Values estimated by a neural network for real and hypothetical materials.

[ML-r2SCAN+U] TeMoO₆ in P1̄, triclinic (remark: without LO-TO splitting): highest phonon wavenumber at q = 0 (without LO–TO splitting) = 954 cm-1
[ML-DFT-r2SCAN] MoTi₄N₄ in I4/m, tetragonal (remark: without LO-TO splitting): highest phonon wavenumber at q = 0 (without LO–TO splitting) = 617 cm-1